formula	symmetry	case	theory	remark	result
zinc-blende BeO	-	-	ML-r2SCAN	-	static dielectric constant ε0 6.6
Y2NiHfO6	No. 14	-	ML-r2SCAN+U	-	hole mass 3.8 m0
Sc3IrO6	R-3	interstitial H	an ML model of the study of a defect (r2SCAN, against HSE06's band edges)	further charges may be stable	ΔHf of the defect at EF = E_VBM + Eg/2 in its most favorable growth limit 2.03 eV
ScPO4	No. 11	Zr substitutional on Sc (Zr_Sc), at the allowed chemical potentials that minimize its formation energy	ML-r2SCAN with HSE06 band edges	further charges may be stable	formation energy (EF = Eg/2) -0.10 eV